* melt-quenched amorphous Si0.56Y0.28B0.16O1.407N0.248: ML-r2SCAN+rVV10 (remark: a learned potential made the glass) mass density 3.3 g cm⁻³
* amorphous Ge25As15Se60: ML-r2SCAN+rVV10 (remark: a learned potential made the glass) mass density 4.3 g cm⁻³
* melt-quenched amorphous (ZnO)0.54(SiO2)0.46: ML-r2SCAN+rVV10 (remark: a learned potential made the glass) mass density 3.7 g cm⁻³
* amorphous Al57Hf43 oxynitride with 37% N: ML-r2SCAN+rVV10 (remark: a learned potential made the glass) mass density 6.6 g cm⁻³